# Predictions of a model fitted to DFT for real and hypothetical materials

With ML-HSE06+SOC, we obtain for an In0.4375Al0.4375Ga0.125As0.25P0.75/GaAs0.25Sb0.75 heterostructure on a (001) GaSb substrate (remark: this method failed a lab check) a hole barrier from the first layer into the second of -0.72 eV.
With an ML model of the study of a defect (r²SCAN, against HSE06's band edges, with one trapped carrier's self-interaction removed), we obtain for Nb_Zr in ZrSnO4 in No. 65 (remark: further charges may be stable) a defect's formation energy in mid-gap, under the growth that favours it of -0.48 eV.